Q: What does ML-r²SCAN+rVV10 give for SrGdAgTe2S [No. 63] (for T = 300 K)?
A: The lattice thermal diffusivity is 1.2 mm²/s.

Task: estimate the ML-r²SCAN+rVV10 result for AsO2 [Pnma] (at 300 K).
Answer: lattice thermal diffusivity 1.2 mm²/s

Task: estimate the ML-r2SCAN meta-GGA result for Ba4Sr2SnO8 [P2221] (at 300 K).
Answer: lattice thermal diffusivity 0.9 mm²/s

Q: What does ML-r²SCAN+U give for Ba3Mn2WO9 [No. 8] (for T = 300 K)?
A: The lattice thermal diffusivity is 1.4 mm²/s.

Task: estimate the ML-r2SCAN meta-GGA result for InWN3 [Pm] (at 300 K).
Answer: lattice thermal diffusivity 12 mm²/s

Task: estimate the ML-r2SCAN meta-GGA result for ScSnSbO6 [No. 102] (for T = 300 K).
Answer: lattice thermal diffusivity 10 mm²/s

Task: estimate the ML-r²SCAN+rVV10 result for ZrCl4 [P2/c] (at 300 K).
Answer: lattice thermal diffusivity 0.5 mm²/s

Task: estimate the ML-r²SCAN+rVV10 result for KAgCeTe3 [Cmcm] (at 300 K).
Answer: lattice thermal diffusivity 0.9 mm²/s

Task: estimate the ML-r²SCAN+rVV10 result for Sr4S2Br3Cl [No. 164] (for T = 300 K).
Answer: lattice thermal diffusivity 1.7 mm²/s

Q: What does ML-r²SCAN+U give for Ho2Co(SO4)2(SeO3)2 [No. 2] (for T = 300 K)?
A: The lattice thermal diffusivity is 0.7 mm²/s.

Task: estimate the ML-r²SCAN+rVV10 result for K3ThCl7 [Cm] (at 300 K).
Answer: lattice thermal diffusivity 0.37 mm²/s

Q: What does ML-r2SCAN meta-GGA give for Ge2InSiTeS3 [No. 8] (for T = 300 K)?
A: The lattice thermal diffusivity is 1.0 mm²/s.

Q: What does ML-r2SCAN meta-GGA give for MgAl3GeN5 [No. 7] (for T = 300 K)?
A: The lattice thermal diffusivity is 36 mm²/s.

Task: estimate the ML-r2SCAN meta-GGA result for Gd3InFe2O9 [No. 161] (for T = 300 K).
Answer: lattice thermal diffusivity 1.2 mm²/s

Task: estimate the ML-r2SCAN meta-GGA result for CdFeCr4Se4S4 [No. 216] (for T = 300 K).
Answer: lattice thermal diffusivity 3.3 mm²/s

Task: estimate the ML-r²SCAN+rVV10 result for magnesium thiogallate [No. 227] (for T = 300 K).
Answer: lattice thermal diffusivity 2.8 mm²/s